# Surrogate-model predictions for real and hypothetical materials

compound & symmetry & functional & elastic stiffness C44 [GPa] \\
\hline
V$_3$PtAl$_3$Si$_2$ & P3m1 & ML-DFT (r2SCAN) & 86 \\